Machine-learning estimates, not calculations

[estimated HSE06] silicon, nearest-neighbor pair of a Ni atom at an interstitial site and an extra, interstitial Li atom: complex binding energy, Li_i(+1) + Ni_i(0) → Li_i–Ni_i(+1) = 0.08 eV